Estimates, from a fitted model

# ML-estimated ionization energy [electron-volts]; ML-estimated formation enthalpy [eV/atom]
Ba₀.₉₉TiBi₀.₀₁O₃, 6.74, -3.4
SrZn₂P₁.₉₅Sb₀.₀₅, 4.73, -0.8
Ba₁₁Ti₂Be₆P₁₄, 3.22, -1.1
EuKSb, 2.43, -1.0
CF₅N₂SnBr₃, 8.01, -1.0
Si0.8Sn0.2, 5.11, 0.02
In₀.₈Ga₀.₂Sb, 4.81, -0.15
Pr₀.₁Tb₀.₉Br₃, 7.70, -2.2
Sb0.4Bi0.6I3 (P21/c), 6.24, -0.35
Sn₀.₂Ge₀.₈I₂, 5.92, -0.32
Ir₃H₂Br₁₂O, 6.69, -0.40
Ba0.54Pb0.46S, 4.88, -1.5
ZrS₁.₇Se₀.₃, 6.79, -1.7
FeI₃, 6.15, -0.30
Li₀.₃₆Cu₁.₆₄SnS₃, 5.46, -0.55
K₂SiCl₆, 7.99, -1.8
Ca3MoN4, 4.27, -1.1
ordered YI₁.₅Cl₁.₅, 7.46, -2.1
Ir₀.₆₀₃Ru₀.₀₆₇Se₂, 5.16, -0.38
MoCl, 6.07, -0.61
Ba₃Li₃Yb₂As₅, 3.24, -1.2
CdH4C3SClO3, 7.50, -0.67
K2NaMg3Sb3, 3.93, -0.64
BaPbN2, 3.79, -0.22